These calculated values have been blurred a little, so none is exact

bixbyite indium(III) oxide, migration of the Cu interstitial, singly positive by approximate HSE06 hybrid DFT → migration barrier in all three dimensions 0.67 eV
wurtzite beryllium oxide, migration of the Zr interstitial, net charge +4 by approximate r2SCAN meta-GGA (remark: In r2SCAN a form with the displaced host atom further from the guest, or the host further rearranged, lies up to 0.1 eV below the lowest compact form) → migration barrier in all three dimensions 1.85 eV